Surrogate-model predictions

1. silicon, single Fe interstitial and Nb substituting for Si on neighbouring sites: ML-HSE06 neutral-state association energy 0.42 eV
2. zinc-blende GaAs, nearest-neighbour pair of one In atom in place of a host Ga atom and the As_Ga substitutional defect: ML-estimated HSE06 Fermi-level-dependent binding energy at the conduction band's bottom 0.08 eV
3. rhombohedral LaAlO3, Nb substituting for Al beside an As atom occupying an O site: ML-estimated HSE06 Fermi-level-dependent binding energy at the conduction band's bottom 0.58 eV
4. cubic diamond (C), Cu_i-Na_i pair: ML-HSE06 fixed-charge binding energy (q = +2) -0.7 eV
5. α-Al2O3, complex of a N atom occupying an O site and P in place of one O atom: estimated HSE06 defect-pair binding energy for N_O(-1) + P_O(0) → N_O–P_O(-1) 0.34 eV
6. Hf0.5Zr0.5O2 in hafnia's polar orthorhombic form, with Hf and Zr in alternate (001) planes, Fe at a site normally held by Hf with one Al atom in place of a host Zr atom as its nearest neighbour: ML-predicted HSE06 binding energy associated with Al_Zr(0) + Fe_Hf(+1) → Al_Zr–Fe_Hf(+1) 0.5 eV
7. wurtzite GaN, Cd_Ga-Zr_Ga complex: ML-estimated HSE06 E_B (neutral) 3.29 eV
8. 4H-SiC, Hf at a C site beside Al at a Si site: ML-estimated HSE06 complex binding energy for total charge +1 1.45 eV